Estimated by a model fitted to DFT

When P63/mmc Be(0001) on Fm-3m Li3Sb(111) is calculated with ML-estimated r2SCAN+rVV10 (remark: this method failed a lab check: work of separation), the work of separation is 1.1 J/m².

We ran ML-estimated r2SCAN+rVV10 on a NiS (02$\bar{2}$1) [R3m]/V$_3$Sb (110) [Pm$\bar{3}$n] stack and found that its work of separation is 4.7 J/m².

We ran ML-estimated r2SCAN+rVV10 on a MnAl (001) [P4/mmm]/Co (111) [Fm$\bar{3}$m] stack and found that its work of separation is 4.5 J/m².

When a HfO$_2$ (010) [Pbca]/Sr$_3$BiN (110) [Pm$\bar{3}$m] stack is calculated with ML-estimated r2SCAN+rVV10, the work of separation is 1.1 J/m².

We ran ML-estimated r2SCAN+rVV10 on a Ti (0001) [P6$_3$/mmc]/Sc$_2$C (10$\bar{1}$0) [P$\bar{3}$m1] stack and found that its work of separation is 2.8 J/m².

When Pm-3m ErMg(110) on P63mc AlN(10-10) is calculated with ML-estimated r2SCAN+rVV10 (remark: this method failed a lab check: work of separation), the work of separation is 2.4 J/m².

We ran ML-estimated r2SCAN+rVV10 on a ScSe (100) [Fm$\bar{3}$m]/Bi$_2$Se$_3$O$_{10}$ (110) [C2/c] stack (remark: this method failed a lab check: work of separation) and found that its work of separation is 1.1 J/m².

When a ZrIr$_3$ (100) [Pm$\bar{3}$m]/Al$_4$C$_3$ (0001) [R$\bar{3}$m] stack is calculated with ML-estimated r2SCAN+rVV10 (remark: this method failed a lab check: work of separation), the work of separation is 3.2 J/m².

When a ThRh$_3$ (100) [Pm$\bar{3}$m]/NiS (11$\bar{2}$0) [R3m] stack is calculated with ML-estimated r2SCAN+rVV10, the work of separation is 3.3 J/m².

We ran ML-estimated r2SCAN+rVV10 on Cr(110) on C-ended Ti3AlC(001) (antiperovskite structure) (remark: this method has passed no lab check, and failed one on pairs that react) and found that its work of separation is 3.6 J/m².

We ran ML-estimated r2SCAN+rVV10 on a Mo$_5$Si$_3$ (100) [I4/mcm]/Zr$_3$GeO$_8$ (001) [I$\bar{4}$2m] stack (remark: this method failed a lab check: work of separation) and found that its work of separation is 1.6 J/m².

We ran ML-estimated r2SCAN+rVV10 on a Mo$_2$N (100) [I4$_1$/amd]/YZn (111) [Pm$\bar{3}$m] stack and found that its work of separation is 2.8 J/m².

We ran ML-estimated r2SCAN+rVV10 on P63/mmc MnSb(10-10) on C2/c Ta2O5(110) (remark: this method failed a lab check: work of separation) and found that its work of separation is 0.5 J/m².

When Pnma Pd3B(001) on P63/mmc Ta2AlC(0001) is calculated with ML-estimated r2SCAN+rVV10, the work of separation is 4.5 J/m².

When a film of CuZn (110) on C (110) (diamond type) is calculated with ML-estimated r2SCAN+rVV10 (remark: this method failed its lab check), the work of separation is 3 J/m².

We ran ML-estimated r2SCAN+rVV10 on P63/mcm Hf5Ge3(10-10) on P-6m2 NbN(10-11) and found that its work of separation is 3.7 J/m².